# Neural-network predictions for possibly hypothetical materials (not calculations)

LaLuO₃/KTaO₃, pseudomorphic on KTaO₃(001); an ML model of a dielectric-dependent hybrid with spin–orbit coupling (remark: this method failed a lab check); CBM of KTaO₃ relative to LaLuO₃: -3.26 eV
CaSnO3/LaScO3 on KTaO3(001); an ML model of a dielectric-dependent hybrid with spin–orbit coupling (remark: this method failed a lab check); CBM of LaScO₃ relative to CaSnO₃: 2.23 eV
KNbO₃/La₀.₅Bi₀.₅Lu₀.₅Y₀.₅O₃, pseudomorphic on Ca₀.₅Pb₀.₅HfO₃(001); an ML model of a dielectric-dependent hybrid with spin–orbit coupling (remark: this method failed a lab check); CBM of La₀.₅Bi₀.₅Lu₀.₅Y₀.₅O₃ relative to KNbO₃: 1.98 eV
Ba₀.₅Sr₀.₅Hf₀.₂₅Sn₀.₇₅O₃/LaScO₃, pseudomorphic on SrTiO₃(001); an ML model of a dielectric-dependent hybrid with spin–orbit coupling (remark: this method failed a lab check); CBM of LaScO₃ relative to Ba₀.₅Sr₀.₅Hf₀.₂₅Sn₀.₇₅O₃: 1.61 eV
β-Al0.5Ga1.5O3/β-Al0.75In0.25GaO3 on β-Al0.5Ga1.5O3(−201); an ML model of a dielectric-dependent hybrid with spin–orbit coupling (remark: this method failed a lab check); CBM of β-Al₀.₇₅In₀.₂₅GaO₃ relative to β-Al₀.₅Ga₁.₅O₃: 0.15 eV
β-AlIn0.25Ga0.75O3/β-Al0.5In0.5GaO3 on β-Al0.5Ga1.5O3(001); an ML model of a dielectric-dependent hybrid with spin–orbit coupling (remark: this method failed a lab check); CBM of β-Al₀.₅In₀.₅GaO₃ relative to β-AlIn₀.₂₅Ga₀.₇₅O₃: -0.61 eV
BaSn0.5Ti0.5O3/CaHf0.5Ti0.5O3 on PrScO3(001); an ML model of a dielectric-dependent hybrid with spin–orbit coupling (remark: this method failed a lab check); CBM of CaHf₀.₅Ti₀.₅O₃ relative to BaSn₀.₅Ti₀.₅O₃: -0.03 eV
β-Al0.75In0.5Ga0.75O3/β-Al0.25In0.5Ga1.25O3 on β-Al1.25In0.5Ga0.25O3(−201); an ML model of a dielectric-dependent hybrid with spin–orbit coupling (remark: this method failed a lab check); CBM of β-Al₀.₂₅In₀.₅Ga₁.₂₅O₃ relative to β-Al₀.₇₅In₀.₅Ga₀.₇₅O₃: -0.23 eV
β-Al0.5In0.25Ga1.25O3/β-Al0.5In0.5GaO3 on β-In0.25Ga1.75O3(010); an ML model of a dielectric-dependent hybrid with spin–orbit coupling (remark: this method failed a lab check); CBM of β-Al₀.₅In₀.₅GaO₃ relative to β-Al₀.₅In₀.₂₅Ga₁.₂₅O₃: -0.28 eV
BiScO₃/SrHfO₃, pseudomorphic on PbHfO₃(001); an ML model of a dielectric-dependent hybrid with spin–orbit coupling (remark: this method failed a lab check); CBM of SrHfO₃ relative to BiScO₃: 1.87 eV
β-Al₀.₇₅In₀.₂₅LuO₃/β-Al₁.₅Ga₀.₅O₃, pseudomorphic on β-Al₀.₇₅Ga₁.₂₅O₃(001); an ML model of a dielectric-dependent hybrid with spin–orbit coupling (remark: this method failed a lab check); CBM of β-Al₁.₅Ga₀.₅O₃ relative to β-Al₀.₇₅In₀.₂₅LuO₃: 0.08 eV
PbZrO₃/Ba₀.₅Sr₀.₅TiO₃, pseudomorphic on Ba₀.₅Sr₀.₅TiO₃(001); an ML model of a dielectric-dependent hybrid with spin–orbit coupling (remark: this method failed a lab check); CBM of Ba₀.₅Sr₀.₅TiO₃ relative to PbZrO₃: -0.50 eV